Estimates for ideal, clean interfaces

surrogate r2SCAN+rVV10 predicts that Na(110) deposited on Nb₂C(0001) (remark: this method has passed no lab check, and failed one on pairs that react) has a work of separation of 1.41 J m-2.
surrogate r2SCAN+rVV10 predicts that tetragonal BiOBr(001) on cubic Cu₃NbSe₄(100) has a work of separation of 0.52 J m-2.
surrogate r2SCAN+rVV10 predicts that P63/mmc Nb4AlC3(0001) on Fm-3m Co2FeAl(100) has a work of separation of 5.17 J m-2.
surrogate r2SCAN+rVV10 predicts that wurtz-stannite Cu₂ZnSiS₄(110) on tetragonal YPO₄(110) has a work of separation of 0.67 J m-2.
surrogate r2SCAN+rVV10 predicts that Ga(010) deposited on TiSi(210) (remark: this method has passed no lab check, and failed one on pairs that react) has a work of separation of 2.01 J m-2.
surrogate r2SCAN+rVV10 predicts that cubic YPd₃(110) on cubic GaAs(100) (remark: this method failed a lab check: work of separation) has a work of separation of 2.48 J m-2.
surrogate r2SCAN+rVV10 gives monoclinic TaSe₃(10-1) on zircon-type YVO₄(100) (remark: this method failed a lab check: work of separation) a work of separation of 0.27 J m-2.
surrogate r2SCAN+rVV10 predicts that rhombohedral Bi₄Se₃(0001) on cubic TbHg(110) has a work of separation of 1.85 J m-2.
surrogate r2SCAN+rVV10 predicts that Fm-3m Co2FeAl(111) on R-3m CsICl2(11-20) (remark: this method failed a lab check: work of separation) has a work of separation of 1.77 J m-2.
surrogate r2SCAN+rVV10 predicts that TaN(11-20) (P-62m) on cubic MgSe₂(100) (remark: this method failed a lab check: work of separation) has a work of separation of 0.89 J m-2.
surrogate r2SCAN+rVV10 gives fcc Pt(100) on cubic Fe(110) a work of separation of 5.39 J m-2.
surrogate r2SCAN+rVV10 gives orthorhombic Zr₃AlN(010) on CsCl-type TlCl(110) (remark: this method failed a lab check: work of separation) a work of separation of 1.7 J m-2.
surrogate r2SCAN+rVV10 gives Pb(001) deposited on YVO₄(110) (remark: this method failed a lab check: a work of adhesion's change between two substrates) a work of separation of 0.4 J m-2.
surrogate r2SCAN+rVV10 predicts that Pnma SrRuO3(010) on Pm-3m SrHg(100) has a work of separation of 4.19 J m-2.
surrogate r2SCAN+rVV10 gives marcasite-type NiSb₂(010) on trigonal Ag₂BaS₂(0001) (remark: this method failed a lab check: work of separation) a work of separation of 0.74 J m-2.
surrogate r2SCAN+rVV10 gives AuCu3-type TmIn₃(100) on hexagonal Nb₂AlC(10-10) a work of separation of 2.09 J m-2.
surrogate r2SCAN+rVV10 gives cubic BaF₂(111) on rhombohedral Ge₄As₂Te₇(0001) a work of separation of 0.29 J m-2.
surrogate r2SCAN+rVV10 gives rock-salt TbAs(100) on cubic ZrRh₃(111) a work of separation of 2.7 J m-2.
surrogate r2SCAN+rVV10 predicts that NaTl-type LiGa(111) on tetragonal WSi₂(110) has a work of separation of 1.94 J m-2.
surrogate r2SCAN+rVV10 predicts that F-43m GaAs(100) on Fd-3m Si(100) has a work of separation of 2.29 J m-2.
surrogate r2SCAN+rVV10 gives hexagonal Zr(0001) on wurtz-stannite Cu₂ZnSiS₄(010) (remark: this method failed a lab check: work of separation) a work of separation of 1.81 J m-2.
surrogate r2SCAN+rVV10 predicts that P63/mmc BN(0001) on Pmn21 Cu2HgSiSe4(010) has a work of separation of 0.29 J m-2.
surrogate r2SCAN+rVV10 predicts that orthorhombic SrCaSi(001) on rhombohedral NaYS₂(10-14) has a work of separation of 0.91 J m-2.
surrogate r2SCAN+rVV10 predicts that trigonal Ta₂C(01-11) on cubic SrPd₂(100) has a work of separation of 2.86 J m-2.